Estimated by a model fitted to DFT

| Formula | Space group | System | Method | Migration barrier [eV] |
|---|---|---|---|---|
| Ga2O3 | C2/m | vacancy-mediated carbon diffusion on the gallium sublattice, β-phase, -2 charge state | ML-estimated r²SCAN | 2.95 |
| NiSi2 | Fm-3m | hydrogen hopping between interstitial positions, fluorite-type | estimated r²SCAN | 0.41 |
| InP | F-43m | vacancy-mediated sulfur diffusion on the phosphorus sublattice, zinc-blende, -2 charge state | ML-r²SCAN | 2.34 |
| BN | P63/mmc | cadmium hopping between interstitial positions, hexagonal, +2 charge state | surrogate HSE | 0.32 |